Machine-learning estimates, not calculations

Crystal & Symmetry & Case & Theory & Remark & Result \\
\hline
GaAs (gallium arsenide) & - & Be–Nb complex (Be_Ga–Nb_Ga) & estimated DFT-HSE06 & - & association energy (Be_Ga[-] + Nb_Ga[0] -> (Be_Ga–Nb_Ga)[-], energy released on pairing) 0.05 eV \\
monoclinic hafnium oxide & - & Lu–Co complex (Lu_Hf–Co_i) & ML-predicted DFT-HSE06 & - & association energy (Lu_Hf[-] + Co_i[-] -> (Lu_Hf–Co_i)[2-], energy released on pairing) 0.02 eV \\
monoclinic zirconia & - & C–Li complex (C_Zr–Li_i) & ML-estimated DFT-HSE06 & - & association energy (C_Zr[2-] + Li_i[+] -> (C_Zr–Li_i)[-], energy released on pairing) 1.71 eV \\
3C-SiC & F-43m & Au on Si's site next to Sn on Si's site & ML-DFT-HSE06 & shallow levels aren't counted & (0/+) donor level above the valence band 0.13 eV \\
GaN (gallium nitride) & - & Ag–Ba complex (Ag_Ga–Ba_Ga) & surrogate DFT-HSE06 & shallow levels aren't counted & (-/0) acceptor level below the conduction band 2.1 eV \\
hexagonal boron nitride & - & K–Ni complex (K_i–Ni_i) & ML-predicted DFT-HSE06 & shallow levels aren't counted & (0/+) donor level above the valence band 3.68 eV \\
theta-Al2O3 & C2/m & Ba on Al's site next to interstitial N & ML-predicted DFT-HSE06 & - & association energy (Ba_Al[+] + N_i[2+] -> (Ba_Al–N_i)[3+], energy released on pairing) -0.07 eV \\
bixbyite indium oxide & - & Cd–H complex (Cd_In–H_i) & ML-DFT-HSE06 & - & association energy (Cd_In[0] + H_i[+] -> (Cd_In–H_i)[+], energy released on pairing) 0.39 eV \\
ordered Hf0.5Zr0.5O2 & Pc, no. 7 & Lu–Sc complex (Lu_Zr–Sc_Hf), an ordered alloy & ML-DFT-HSE06 & - & association energy (Lu_Zr[0] + Sc_Hf[0] -> (Lu_Zr–Sc_Hf)[0], energy released on pairing) 0.84 eV \\
Si (silicon) & - & Cl–Ni complex (Cl_i–Ni_i) & ML-DFT-HSE06 & - & association energy (E_F at midgap, energy released on pairing) 0.27 eV \\
monoclinic gallium oxide & - & Cr–O complex (Cr_i–O_i) & ML-estimated DFT-HSE06 & shallow levels aren't counted & (+/2+) double donor level above the valence band 2.01 eV \\
AlN & P63mc & Te migration by the vacancy mechanism, wurtzite, on N's site, paired with a vacancy of N, charge +4 & ML-predicted DFT-r2SCAN & - & migration barrier 3.5 eV \\
beta-silicon nitride & P63/m, no. 176 & Be–C complex (Be_Si–C_Si) & ML-estimated DFT-HSE06 & - & association energy (neutral pair from neutral constituents, energy released on pairing) 1.43 eV \\
C (carbon) & Fd-3m, no. 227 & Cr interstitial migration, diamond-cubic, neutral charge state & estimated DFT-r2SCAN & - & migration barrier 2.65 eV \\
zinc-blende SiGe & F-43m & C on Si's site next to Ga on Si's site, an ordered alloy & surrogate DFT-HSE06 & - & association energy (E_F at the CBM, energy released on pairing) 0.09 eV \\
MgO (magnesium oxide) & - & S–H complex (S_O–H_i) & ML-DFT-HSE06 & - & association energy (E_F at the VBM, energy released on pairing) -0.52 eV \\
ZnO (zinc oxide) & - & As–Zn complex (As_O–Zn_i) & ML-DFT-HSE06 & shallow levels aren't counted & (+/2+) double donor level above the valence band 0.53 eV \\